Estimated by a model fitted to DFT

[ML-estimated r2SCAN] yttrium oxyfluoride (space group R-3m, no. 166), vacancy-assisted diffusion of substitutional B on Y sites, rhombohedral, charge state -3: migration barrier = 2.44 eV
[estimated r2SCAN] zinc selenide (space group F-43m, no. 216), interstitial Fe diffusion, zinc-blende, charge state +1: migration barrier = 0.37 eV
[surrogate HSE06] germanium dioxide (space group P4₂/mnm, no. 136), interstitial S diffusion, rutile, charge state -2: migration barrier = 0.67 eV
[estimated r2SCAN] silicon carbide (space group P6₃mc, no. 186), interstitial Co diffusion, 4H, charge state +3: migration barrier = 3.19 eV